| Compound | Symmetry | Method | ε∞ |
|---|---|---|---|
| Sr2LaCoO5 | Pna21 | ML-hybrid DFT (HSE06) | 4.1 |